Estimates, from a fitted model

# ML-estimated direct gap [eV]; ML-estimated bulk modulus [GPa]; ML-estimated Debye temperature θ_D [K]; ML-estimated formation enthalpy [eV/atom]
ZnAl$_{0.7}$Ga$_{1.3}$O$_4$: 5.54, 198, 610, -2.50
Hg3Te2F2: 2.49, 37.8, 130, -0.85
ZnAl1.15Ga0.85O4: 5.96, 199, 660, -2.71
Si$_{0.9}$In$_{0.1}$F: 2.66, 24.2, 300, -1.84
VGeSe$_3$: 1.14, 43.1, 230, -0.63
Na$_2$Y$_2$WSe$_2$F$_{20}$: 5.96, 26.7, 240, -2.89
Cl$_2$O$_5$: 4.70, 10.7, 210, -0.03
Co$_{0.95}$Ni$_{0.05}$Si$_3$P$_3$: 1.49, 120, 620, -0.39
ordered Mo$_{0.5}$W$_{0.5}$O$_2$: 1.28, 246, 520, -2.08
Pb0.2Sr0.8Ti0.995Mn0.005O3: 3.53, 157, 490, -3.27
Sb2S: 0.66, 38.7, 210, -0.18
Na$_4$CrGe$_4$AgS$_{12}$: 2.45, 30.5, 250, -0.78
LaCo$_2$O$_4$: 1.87, 139, 400, -2.18
K2ZnSnSe4: 2.68, 21.5, 180, -0.98
Al$_3$B$_6$Se$_4$: 3.14, 94, 490, -0.54
Sn$_{0.9}$In$_{0.1}$S: 1.29, 33.4, 220, -0.49
BaGeN2: 3.85, 102, 340, -0.75
Ga$_{1.99}$Cu$_{0.02}$Se$_{2.98}$: 2.10, 45.5, 240, -0.83
Ca$_4$YPt$_3$O$_{12}$: 2.26, 152, 410, -2.21
Mo$_{0.99}$Re$_{0.01}$Se$_2$: 1.45, 45.7, 250, -0.79
CrWS$_4$ (P6$_3$/mmc, No. 194): 1.60, 47.6, 280, -0.88
Ta$_{0.68}$Hf$_{0.5}$P$_{0.5}$O$_{1.32}$: 1.20, 197, 400, -2.56
Ge$_{0.6}$Sn$_{0.4}$S: 1.45, 36.9, 240, -0.45
RbNd(WO$_4$)$_2$: 4.86, 99, 310, -2.69